Estimated by a model fitted to DFT

Compound, System, Functional, Result
3C-SiC, aluminum in place of one silicon atom paired with substitutional magnesium on the carbon sublattice, estimated HSE06, "complex binding energy, Al_Si(-1) + Mg_C(+1) → Al_Si–Mg_C(0) 1.18 eV"
orthorhombic Si2N2O, extra Cr atom between lattice sites next to Ca at a site normally held by Si, ML-predicted HSE06, association energy for Ca_Si(0) + Cr_i(+2) → Ca_Si–Cr_i(+2) 1.64 eV